Estimates from a network trained on simulations for possibly hypothetical materials.

ML-r2SCAN+rVV10 run on barium hafnium nitride BaHf6N9 (#2) finished: bulk modulus = 122 GPa
ML-LDA run on intermetallic La3Au4Sn2 (#12) finished: bulk modulus = 91 GPa
ML-r2SCAN run on Cu8Ti15SbO40 (#1) finished: bulk modulus = 165 GPa
ML-PBEsol run on Sc7Ti3Pd21Ru (P-1) finished: bulk modulus = 168 GPa
ML-r2SCAN run on MgZnZrO4 (Imma) finished: bulk modulus = 155 GPa
ML-r2SCAN run on MgHf3 (R-3m) finished: bulk modulus = 85 GPa
ML-r2SCAN run on strontium gadolinium rhenium oxide Sr2GdReO6 (#225) finished: bulk modulus = 155 GPa
ML-r2SCAN run on PrIr4Ga (Pmma) finished: bulk modulus = 211 GPa
ML-r2SCAN run on strontium barium scandium nitride SrBa2Sc2N4 (#5) finished: bulk modulus = 73 GPa
ML-r2SCAN run on nickel sulfide Ni8S21 (#2) finished: bulk modulus = 61 GPa
ML-r2SCAN+U run on dysprosium oxymolybdate (Dy2MoO6) (#13) finished: bulk modulus = 160 GPa
ML-r2SCAN run on intermetallic Ti2ZnSn3 (#65) finished: bulk modulus = 94 GPa
ML-r2SCAN run on intermetallic HfAuGa2 (#123) finished: bulk modulus = 130 GPa
ML-r2SCAN run on CuSiPS (#29) finished: bulk modulus = 96 GPa
ML-r2SCAN+U run on manganese zirconium oxide Mn2ZrO4 (#127) finished: bulk modulus = 147 GPa
ML-PBEsol run on magnesium nickel silicide Mg5Ni6Si (#60) finished: bulk modulus = 111 GPa